These calculated values have been blurred a little, so none is exact

Calculations on nitrogen replacing an oxygen atom beside an Al_Sc substitution in cubic Sc2O3 (space group Ia-3) with approximate HSE06 yield a fixed-charge binding energy for Al_Sc(0) + N_O(+4) → Al_Sc–N_O(+4) of 0.99 eV.
With approximate HSE06, we obtain for the nearest-neighbour configuration of one Be atom in place of a host Ga atom and the Sn-on-In substitution in CuAu-I ordered InGaAs2 (an ordered alloy) (remark: Be_Ga–Sn_In(0) can rearrange into a lower defect) a binding energy of the neutral pair of 0.64 eV.
With approximate HSE06, we obtain for the Al_Zn substitutional defect in the first coordination shell of Al occupying one Zn site in zincite (ZnO) a binding energy (positive if they attract) (Al_Zn(+1) + Al_Zn(+1) → Al_Zn–Al_Zn(+2)) of -0.88 eV.
Calculations on fluorine substituting for oxygen paired with a hafnium atom occupying an indium site in bixbyite In2O3 with approximate HSE06 yield a Fermi-level-dependent binding energy at the conduction band's bottom of -0.44 eV.
Calculations on magnesium on the hafnium site paired with a Sc_Hf substitution in polar orthorhombic HfO2 with approximate HSE06 (remark: the host may rearrange around Mg_Hf–Sc_Hf(+1); the host may rearrange around Mg_Hf(+1)) yield a defect-pair binding energy for Mg_Hf(+1) + Sc_Hf(0) → Mg_Hf–Sc_Hf(+1) of 0.84 eV.
With approximate HSE06, we obtain for Y at a site normally held by Ca in the first coordination shell of one F atom in an interstitial position in fluorite CaF2 an energy gain upon Y_Ca(+1) + F_i(-1) → Y_Ca–F_i(0) of 0.89 eV.
Calculations on the Si_Sb-Te_Sb complex in zinc-blende GaSb with approximate HSE06 yield a defect-pair binding energy for Si_Sb(-1) + Te_Sb(+1) → Si_Sb–Te_Sb(0) of 0.1 eV.
With approximate HSE06, we obtain for a vacant silicon site beside sulfur substituting for oxygen in alpha-quartz SiO2 (space group P3221) (remark: the host may rearrange around v_Si(-2)) a charge-conserving binding energy for S_O(0) + v_Si(-2) → S_O–v_Si(-2) of 4.61 eV.
Calculations on a vacancy on the O sublattice adjacent to Li at a site normally held by Mg in rock-salt MgO with approximate HSE06 yield a complex binding energy for total charge +1 of 1.31 eV.
With approximate HSE06, we obtain for B on the C site next to Be in place of one Si atom in 4H-SiC (space group P63mc) (remark: B_C–Be_Si can rearrange into a lower defect) a binding energy of the -2 complex of 0.82 eV.
With approximate HSE06, we obtain for an extra H atom between lattice sites paired with substitutional Re on the Mo site at nearest-neighbour distance in 2H-MoS2 (remark: the donor level of Re_Mo is probably too deep) a binding energy (positive if they attract) (Fermi level at mid-gap) of 0.55 eV.
Calculations on the nearest-neighbour pair of H at an interstitial site and an interstitial O atom in C-type Y2O3 with approximate HSE06 yield a binding energy (positive if they attract) (H_i(+1) + O_i(+1) → H_i–O_i(+2)) of -0.25 eV.
With approximate HSE06, we obtain for C at a site normally held by Si as a nearest neighbour of the Ge-on-Si substitution in β-Si3N4 (remark: the host may rearrange around C_Si–Ge_Si(-4); some electrons of C_Si–Ge_Si(-4) may be the host's own; C_Si–Ge_Si(-4) may not be converged) a binding energy (positive if they attract) (C_Si(-2) + Ge_Si(-2) → C_Si–Ge_Si(-4)) of -0.61 eV.
With approximate HSE06, we obtain for substitutional N on the O site with Si occupying one Al site as its nearest neighbour in rhombohedral LaAlO3 (space group R-3c) a binding energy (positive if they attract) (Fermi level at the conduction band's bottom) of 0.64 eV.
Calculations on the Ge vacancy adjacent to C substituting for Si in zinc-blende SiGe (an ordered alloy) with approximate HSE06 (remark: C_Si–v_Ge(0) can rearrange into a lower defect; C_Si(0) can rearrange into a lower defect; v_Ge(0) can rearrange into a lower defect) yield a defect-pair binding energy for C_Si(0) + v_Ge(0) → C_Si–v_Ge(0) of 0.19 eV.
Calculations on the Si_Al-O_i pair in α-Al2O3 with approximate HSE06 yield a binding energy associated with Si_Al(+1) + O_i(-2) → Si_Al–O_i(-1) of 0.91 eV.
Calculations on the first-neighbour pair formed by one Li atom in an interstitial position and As substituting for N in wurtzite GaN with approximate HSE06 yield a charge-neutral pair binding energy of 0.28 eV.
Calculations on boron substituting for silicon paired with a nickel atom at an interstitial site in diamond cubic Si (space group Fd-3m) with approximate HSE06 yield a defect-pair binding energy for B_Si(-1) + Ni_i(0) → B_Si–Ni_i(-1) of -0.14 eV.
With approximate HSE06, we obtain for substitutional Ga on the Al site in the first coordination shell of a single Ca atom replacing Al in wurtzite AlN a binding energy of the neutral pair of -0.43 eV.
Calculations on the Hf_Zr-Sc_Zr complex in monoclinic ZrO2 (space group P21/c) with approximate HSE06 yield a binding energy of the complex formed via Hf_Zr(0) + Sc_Zr(-1) → Hf_Zr–Sc_Zr(-1) of -0.17 eV.
With approximate HSE06, we obtain for the N-on-P substitution paired with a single Mg atom replacing In at nearest-neighbour distance in ZB InP a binding energy (positive if they attract) (between neutral defects) of 0.46 eV.
With approximate HSE06, we obtain for Y in place of one Ge atom beside Al replacing a Ge atom in α-quartz GeO2 (remark: Al_Ge–Y_Ge can rearrange into a lower defect; Y_Ge can rearrange into a lower defect) a pair binding energy (Al_Ge(0) + Y_Ge(0) → Al_Ge–Y_Ge(0)) of 1.85 eV.
Calculations on P on the Si sublattice as a nearest neighbour of a single B atom replacing Si in Si2N2O (space group Cmc21) with approximate HSE06 (remark: some electrons of B_Si–P_Si(-4) may be the host's own; B_Si–P_Si(-4) may not be converged; the host may rearrange around B_Si–P_Si(-4); some electrons of P_Si(-3) may be the host's own) yield a pair binding energy (B_Si(-1) + P_Si(-3) → B_Si–P_Si(-4)) of -0.66 eV.
With approximate HSE06, we obtain for N on O's site next to a vacancy of O in hexagonal La2O3 (space group P-3m1) (remark: a level of N_O–v_O may be missing) an equilibrium binding energy at mid-gap of 0.37 eV.
Calculations on Li at a site normally held by Ga immediately neighbouring Zr substituting for Ga in monoclinic Ga2O3 with approximate HSE06 yield a binding energy (positive if they attract) (Fermi level at the host's own trapped hole's level) of -0.31 eV.
With approximate HSE06, we obtain for substitutional Mg on the Ga site with the P monovacancy as its nearest neighbour in zinc-blende GaP (space group F-43m) (remark: v_P can rearrange into a lower defect) a complex binding energy, Mg_Ga(-1) + v_P(0) → Mg_Ga–v_P(-1) of 0.97 eV.
Calculations on a complex of La replacing a Zr atom and substitutional Ti on the Hf sublattice in HfZrO4 (space group Pc) (an ordered alloy) with approximate HSE06 yield a pair binding energy (La_Zr(-1) + Ti_Hf(-2) → La_Zr–Ti_Hf(-3)) of -0.18 eV.
With approximate HSE06, we obtain for the Mo_W-N_S pair in bulk 2H-WS2 an energy gain upon Mo_W(0) + N_S(0) → Mo_W–N_S(0) of -0.23 eV.
With approximate HSE06, we obtain for P on Si's site next to P on Si's site in hafnon (HfSiO4) a pair binding energy (P_Si(-1) + P_Si(-1) → P_Si–P_Si(-2)) of -0.48 eV.
With approximate HSE06, we obtain for a complex of P substituting for C and a H_i interstitial in C (space group Fd-3m) a fixed-charge binding energy (q = +1) of -0.48 eV.
Calculations on an extra H atom between lattice sites with Al on the Ga sublattice as its nearest neighbour in crystalline InGaZnO4, with Ga and Zn ordered in rows with approximate HSE06 yield a pair binding energy for a Fermi level at mid-gap of 0.44 eV.
With approximate HSE06, we obtain for Mg at a Cu site paired with a Cu vacancy in cuprite Cu2O a pair binding energy at total charge 0 of 2.66 eV.